# Machine-learning estimates for real and hypothetical materials

With ML-r2SCAN+rVV10, we obtain for tetragonal GaTiSbO6 [I4122] a mass density of 5.5 g cm⁻³.